Estimates for ideal, clean interfaces

[ML-estimated r²SCAN+rVV10] NbAs(001) on top of SrCl₂(111) (remark: this method failed a lab check: work of separation): interfacial work of separation = 0.71 J/m2
[ML-estimated r²SCAN+rVV10] CoF₂(100) on top of SrS(100): interfacial work of separation = 0.7 J/m2
[ML-estimated r²SCAN+rVV10] MgSiN₂(100) on top of Y₆WO₁₂(01-12): interfacial work of separation = 2.01 J/m2
[ML-estimated r²SCAN+rVV10] NbSi₂(10-10) on top of LaMg(100): interfacial work of separation = 3.24 J/m2
[ML-estimated r²SCAN+rVV10] Al(100) on top of TiTc(111): interfacial work of separation = 4.88 J/m2
[ML-estimated r²SCAN+rVV10] Os(0001) in contact with ruthenium diboride-structured RuB₂(210) (remark: this method has passed no lab check, and failed one on pairs that react): interfacial work of separation = 4.21 J/m2
[ML-estimated r²SCAN+rVV10] V(110) in contact with Fe2P-structured Pd₂Si(0001) (remark: this method has passed no lab check, and failed one on pairs that react): interfacial work of separation = 3.96 J/m2
[ML-estimated r²SCAN+rVV10] ZrIr₃(110) on top of Ba₂ZnN₂(101) (remark: this method failed a lab check: work of separation): interfacial work of separation = 2.13 J/m2
[ML-estimated r²SCAN+rVV10] Ba(110) in contact with TiAl-terminated antiperovskite-structured Ti₃AlC(001) (remark: this method has passed no lab check, and failed one on pairs that react): interfacial work of separation = 1.39 J/m2
[ML-estimated r²SCAN+rVV10] Tm(0001) on top of Mo(100): interfacial work of separation = 3.67 J/m2
[ML-estimated r²SCAN+rVV10] ScSb(100) on top of ZnIn₂Te₄(100) (remark: this method failed a lab check: work of separation): interfacial work of separation = 0.31 J/m2
[ML-estimated r²SCAN+rVV10] Ti(10-10) on top of Si₂CN₄(100) (remark: this method failed a lab check: work of separation): interfacial work of separation = 2.87 J/m2